ML-r2SCAN predicts that the Mn3GeO8 (100) surface [No. 65] has a valence band maximum below the vacuum level of 7.43 eV.

ML-r2SCAN+rVV10 with HSE06 band edges gives Sb on Se's site in DySe2 [P21/c] (remark: further charges may be stable; 4f levels left out) a charge-state transition level (0/-1) referenced to the VBM of 0.05 eV.

ML-r2SCAN predicts that CaTc on amorphous Al2O3 with 7 O/nm² between them (remark: a learned potential made the glass) has a work of separation W_sep without relaxation of 2.36 J/m^2.

ML-r2SCAN with HSE06 band edges gives V_S in SrAgSF [No. 129] (in the growth that favours it most) (remark: further charges may be stable) a defect formation energy E^f for a mid-gap Fermi level of 1.73 eV.

ML-r2SCAN+rVV10 gives the Ca7CeSn8Sb8 (001) surface [No. 63] a surface energy per unit area of 0.68 J/m^2.

ML-r2SCAN+rVV10 with HSE06 band edges gives the ZrW2 (100)/antimony trisulfide (100) contact (remark: this method failed a lab check) a Φ_Bn of 0.76 eV.

ML-r2SCAN+rVV10 gives the platinum (001)/FeB-type titanium monoboride (210) interface (remark: this method failed a lab check) a work of separation (WoS) of 5.31 J/m^2.

ML-r2SCAN+rVV10 gives the Rb3TaSe4 (100) surface [No. 217] a valence band maximum below the vacuum level of 4.96 eV.

ML-RPBE predicts that the RuCu3 (0001) surface [No. 164] has an adsorption energy of OH calculated with the RPBE functional of 0.23 eV.

ML-r2SCAN predicts that zirconia covered by Pd3Be (remark: a learned potential made the glass; this method failed a lab check) has an effective work function (EWF) of 4.60 eV.

ML-r2SCAN gives the Ca3Nb2Se8 (10-11) surface [No. 166] a valence band maximum below the vacuum level of 5.23 eV.

ML-r2SCAN+rVV10 gives Ac3Cu6SbPd4 [No. 75] a plasma frequency ω_p of 3.09 eV.

ML-BEEF-vdW, on RPBE's structures predicts that the MnNi4Al3 (110) surface [No. 229] has a ΔE_COOH* (BEEF-vdW) of -0.90 eV.

ML-HSE06 with spin-orbit coupling where it matters, averaged at 300 K, over all directions gives Ba2Ra4TaCu3O12 [No. 4] an avg. m_h* at the HSE06 level of 1.11 m₀.

ML-r2SCAN gives Na2In2Mo3TeO16 [No. 3] a shear modulus of elasticity of 43.2 GPa.

ML-r2SCAN+rVV10 gives Cu3Ga5P2Se6 [No. 217] an effective mass of electrons of 0.109 m₀.

ML-r2SCAN+rVV10 gives niobium diantimonide (10-1)/Cu2ZnGeTe4 (001) (remark: this method failed a lab check) a work of interfacial separation of 0.72 J/m^2.

ML-r2SCAN gives Cu5GaSe6 [No. 42] a predicted band gap E_g of 0.00 eV.

ML-r2SCAN gives YCo6 [No. 125] a shear modulus of elasticity of 54 GPa.

ML-r2SCAN+rVV10 gives CaSc2O4 (calcium scandium oxide) [No. 63] a predicted band gap E_g of 3.27 eV.

ML-r2SCAN+U gives Sr2AlRuO6 [Fm-3m] an optical dielectric constant of 5.72.

ML-r2SCAN+rVV10 gives a ruthenium (10-10) contact to 1L tin monosulfide an ideal work of separation (unrelaxed) of 3.16 J/m^2.

ML-r2SCAN+rVV10 predicts that Ti-Ta metallic glass (35 at.% Ta, balance Ti, density 2.725 g/cm³) (remark: a learned potential made the glass) has a modulus of elasticity in tension of 128 GPa.

ML-r2SCAN+D3 gives a-Se-As-Te (23 at.% As and 18 at.% Te, balance Se) (remark: a learned potential made the glass) an energy of formation (E_form) of 0.03 eV per atom.